Surrogate-model predictions

Interstitial Ba, q = +2 in 4H-SiC was studied in estimated HSE06, where its migration barrier equals 2.37 eV.

Within surrogate HSE06, Ni on interstitial sites, q = +1 in bulk 2H-MoS2 is found to have a migration barrier of 0.7 eV.

Within ML-estimated HSE06, the In_Ge-Na_i complex in rutile GeO2 (remark: shallow levels aren't counted) is found to have a E_C − ε(+1/0) of 3.69 eV.

A single Sn vacancy as a nearest neighbour of Sr on the Sn sublattice in rutile SnO2 in P42/mnm was studied in surrogate HSE06, where its complex binding energy, Sr_Sn(-1) + v_Sn(0) → Sr_Sn–v_Sn(-1) equals 2.33 eV.

Within ML-predicted r2SCAN, the Sb interstitial with charge +5 in wurtzite BeO is found to have a migration barrier of 4.07 eV.

A Ga_i interstitial paired with a N atom at an interstitial site in wurtzite GaN in P63mc was studied in surrogate HSE06 (remark: shallow levels aren't counted), where its transition level above valence band (+3/+2) equals 0.34 eV.

A nearest-neighbor pair of silicon replacing an aluminum atom and potassium substituting for aluminum in 2H-AlN was studied in ML-predicted HSE06, where its binding energy (positive if they attract) (Fermi level at the valence band's top) equals -0.16 eV.

Within estimated HSE06, the Be_Zr-Hf_i complex in HfZrO4 in Pc (an ordered alloy) (remark: shallow levels aren't counted) is found to have a transition level above valence band (0/-1) of 5.03 eV.